Properties predicted by machine learning (not simulated directly)

Mn₂AlCu₇Si₇Pd₁₀ [Pm] by ML-DFT (r2SCAN) => atomic volume 13.4 Å^3/atom